* BeLiP (space group P4/nmm, no. 129), Al on the Be site (Al_Be): ML-hybrid DFT (HSE06) (remark: further charges may be stable) trap level Et − Ev (0/+) 1.78 eV
* SnZn₂Se₄ (space group I-4, no. 82), Sb on the Sn site (Sb_Sn): ML-hybrid DFT (HSE06) (remark: further charges may be stable) trap level Et − Ev (0/+) 1.11 eV
* BaTe (space group Pnma, no. 62), Eu on the Ba site (Eu_Ba): ML-r2SCAN+rVV10 with HSE06 band edges (remark: further charges may be stable) trap level Et − Ev (0/+) 0.39 eV
* PtSm₂BaO₅ (space group P4/mbm, no. 127), Pr on the Pt site (Pr_Pt): ML-hybrid DFT (HSE06) (remark: further charges may be stable; 4f levels left out) trap level Et − Ev (0/+) 2.81 eV
* SnAu₂ZnS₄ (space group C2/m, no. 12), Zn-on-Au antisite (Zn_Au): ML-r2SCAN+rVV10 with HSE06 band edges (remark: further charges may be stable) trap level Et − Ev (0/+) 0.90 eV
* Na5Tb4Si4O16F (space group I-4), Tb vacancy: ML-hybrid DFT (HSE06) (remark: further charges may be stable; 4f levels left out) trap level Et − Ev (0/+) 0.85 eV
* GaO (space group R-3m, no. 166), interstitial H atom (Hᵢ): ML-r2SCAN+rVV10 with HSE06 band edges (remark: further charges may be stable) trap level Et − Ev (0/+) 2.07 eV
* AlCa₃N₃ (space group P2₁/c, no. 14), Se on the N site (Se_N): ML-r2SCAN with HSE06 band edges (remark: further charges may be stable) trap level Et − Ev (0/+) 3.45 eV